Estimated by a model fitted to DFT

Q: What does surrogate r²SCAN+rVV10 give for Cmc2₁ WP₂ (010) on top of Fm-3m BaTe (100) (remark: this method failed a lab check: work of separation)?
A: The work of separation is 0.61 J/m².

Task: estimate the surrogate r²SCAN+rVV10 result for Pm-3m YAg (111) on top of I-42d AgGaS₂ (101) (remark: this method failed a lab check: work of separation).
Answer: work of separation 2.61 J/m²